A fitted model's guesses for known or invented materials (not calculations)

CrNbPt (Pnma, No. 62) by ML-r²SCAN -> shear modulus 85 GPa